Surrogate-model predictions

formula	theory	ideal work of separation [J m-2]
cubic NaI(100) grown on cubic Xe(100)	ML-predicted r2SCAN+rVV10	0.1